Predictions of a model fitted to DFT (not calculations):

According to ML-r2SCAN+rVV10 with HSE06 band edges, the t-HfO$_{2}$(101)/anosovite-type tantalum(V) nitride (001) heterojunction has a VBM of the film relative to the substrate of -1.92 eV.